crystal; space group; theory; result
tetragonal Ti4GaAs; P4/mcc, #124; ML-r²SCAN; plasma energy 2.85 eV
rhombohedral Ba8Ag3Pd; R-3m, #166; ML-r²SCAN+rVV10; plasma energy 2.25 eV
monoclinic Sc10Zn5As2C3; C2/m, #12; ML-r²SCAN; plasma energy 1.87 eV
orthorhombic PdSbS; Pmn2_1, #31; ML-r²SCAN; plasma energy 3.47 eV
tetragonal Ce2CdSb4; P-4m2, #115; ML-r²SCAN+rVV10, from the Fermi surface; mean plasma energy ħω_p 3.27 eV
tetragonal TaRhIrGa; I-4m2, #119; ML-r²SCAN; plasma energy 2.81 eV
monoclinic Ca5Ge4; C2/m, #12; ML-r²SCAN; plasma energy 1.76 eV
rhombohedral LaNi2PtB; R-3m, #166; ML-r²SCAN; plasma energy 2.89 eV
Ba5RhPd; C2/c; ML-r²SCAN; plasma energy 1.76 eV
orthorhombic LaMg4Ir; Pmma, #51; ML-r²SCAN; plasma energy 3.33 eV
orthorhombic Ba3Ca13; Amm2, #38; ML-r²SCAN; plasma energy 1.64 eV
IrPtAl2; P4/mmm; ML-r²SCAN; plasma energy 6.31 eV